Calculated results with some random noise added

approximate HSE06 run on monoclinic ZrO2, Ca_Zr-Ca_Zr pair (remark: the host may rearrange around Ca_Zr–Ca_Zr(-2)) finished: transition level above valence band (-2/-4) = 2.04 eV
approximate HSE06 run on quartz-type GeO2, Hf_Ge-H_i pair (remark: the host may rearrange around Hf_Ge–H_i(-1)) finished: +1/-1 ionization level above the VBM = 4.7 eV
approximate HSE06 run on m-HfO2, La on Hf's site (remark: the host may rearrange around La_Hf(+1); the host may rearrange around La_Hf(+2)) finished: +2/+1 ionization level above the VBM = 0.17 eV
approximate HSE06 run on C [Fd-3m], complex of As in place of one C atom and O in place of one C atom (remark: As_C–O_C(0) has rearranged away from the named sites) finished: +1/0 level relative to the VBM = 1.92 eV
approximate HSE06 run on wurtzite GaN [P63mc], P_N-H_i pair finished: +1/-1 charge-state transition energy above the VBM = 2.61 eV
approximate HSE06 run on fluorite CaF2, first-neighbour pair formed by Na substituting for Ca and an interstitial H atom finished: transition level above valence band (0/-2) = 6.31 eV
approximate HSE06 run on 4H-SiC [P63mc], nearest-neighbor pair of a vacancy on the C site and substitutional O on the C sublattice finished: location of ε(+1/0) above the valence band edge = 1.09 eV
approximate HSE06 run on wurtzite ZnO, copper substituting for zinc (remark: at or just beyond a band edge in HSE06) finished: thermodynamic 0/-1 level above the valence band = 3.28 eV
approximate HSE06 run on hexagonal La2O3, Y occupying one La site and Y substituting for La on neighbouring sites finished: 0/-1 charge-state transition energy above the VBM = 4.66 eV
approximate HSE06 run on zinc-blende GaAs, nearest-neighbor pair of tin at a gallium site and an O_As substitution finished: +2/0 level, VBM-referenced = -0.14 eV
approximate HSE06 run on cubic Y2O3 [Ia-3], Zr on the Y sublattice next to a vacancy left by a missing O atom finished: transition level above valence band (-1/-2) = 5.35 eV
approximate HSE06 run on rhombohedral LaAlO3, N in place of one O atom paired with a H_i interstitial (remark: the host may rearrange around N_O–H_i(+2)) finished: transition level above valence band (+4/+2) = 0.79 eV
approximate HSE06 run on tetragonal SrTiO3, Sc at a site normally held by Ti and a single Na atom replacing Sr side by side (remark: sensitive to the host's soft mode; the perfect host can distort, which the reference lacks; the host may rearrange around Na_Sr–Sc_Ti(0)) finished: transition level for 0/-2 relative to the VBM = 0.61 eV
approximate HSE06 run on 2H-AlN, vacancy on the N site beside Ga replacing an Al atom finished: E(+2/+1) − E_VBM = 0.69 eV
approximate HSE06 run on zinc-blende InP, missing In atom beside a Cd atom occupying an In site (remark: Cd_In–v_In can rearrange into a lower defect; at or just beyond a band edge in HSE06) finished: thermodynamic -3/-4 level above the valence band = 1.58 eV
approximate HSE06 run on zinc-blende SiGe [F-43m], P on Ge's site next to P on Ge's site, an ordered alloy (remark: P_Ge–P_Ge(0) can rearrange into a lower defect; P_Ge–P_Ge can rearrange into a lower defect) finished: ε(+1/0) − E_V = 1.26 eV
approximate HSE06 run on diamond-cubic Ge [Fd-3m], Sb at a site normally held by Ge in the first coordination shell of a single As atom replacing Ge finished: transition level above valence band (+2/0) = 0.4 eV
approximate HSE06 run on In0.5Ga0.5As, with In and Ga in alternate (001) planes (the real alloy is mostly random), Te_As-V_In pair finished: transition level above valence band (-1/-2) = 0.35 eV
approximate HSE06 run on MgO [Fm-3m], interstitial H directly beside the H interstitial finished: transition level above valence band (0/-2) = 5.92 eV